Ta2N(0001) [P-31m] contact to BaAgP(10-12) [P63/mmc] / ML-r2SCAN+rVV10 with HSE06 band edges (remark: this method failed a lab check) / electron barrier: 0.30 eV
AgTi2TaTe8 in Amm2, no. 38 / ML-r2SCAN / plasma frequency: 2.17 eV
(0 0 1) PdBa3Bi surface in Pnma, no. 62 / ML-r2SCAN / work function: 2.18 eV
amorphous Zr75Hf10Mg9Ti6 oxide / ML-r2SCAN+rVV10 (remark: a learned potential made the glass) / density: 5.72 g/cm³
interface between Pb(111) and olivine-type BeAl2O4(100) / ML-r2SCAN+rVV10 with HSE06 band edges / electron barrier: 4.86 eV
(0 1 -1) Sr4SbAsI2 surface in P1, no. 1 / ML-r2SCAN+rVV10 / ionization potential: 3.73 eV
GaCu4Ca in P-6m2, no. 187 / ML-r2SCAN / shear modulus: 42.3 GPa
amorphous silicon zirconium oxynitride (Si0.58Zr0.42O1.085N0.61) / ML-r2SCAN (remark: a learned potential made the glass) / static dielectric constant: 12.9
CaVC2O6 in R-3, no. 148 / ML-r2SCAN+U / mean electron effective mass: 2.62 electron masses
OsTa on amorphous HfO2 with 7 O/nm² between them / ML-r2SCAN (remark: a learned potential made the glass; this method failed a lab check) / effective work function: 4.37 eV
Ge5Si11 in Cm / ML-r2SCAN / formation energy: -0.01 eV per atom
Ca3BiP in P-3m1, (11-20) surface / ML-r2SCAN+rVV10 / ionization potential: 2.96 eV